formula  symmetry  system  functional  remark  result
tetragonal ZrAl3(001)/InAlO3(11-20) (P63/mmc) Schottky contact  -  -  ML-r²SCAN+rVV10 with HSE06 band edges  this method failed a lab check  electron injection barrier 0.37 eV
monoclinic copper platinum oxide Cu2Pt3O8  C2/m, #12  -  ML-r²SCAN+U  -  hole effective mass 3.5 m0
tetragonal Co-Zr compound Co2Zr  I4/mmm, #139  (102) surface  ML-DFT (r2SCAN)  -  E_vac − E_F 3.88 eV
a-Sb0.54As0.23Te0.23  -  -  ML-r²SCAN with HSE06's shift  a learned potential made the glass; this method failed a lab check  estimated Tauc gap 0.28 eV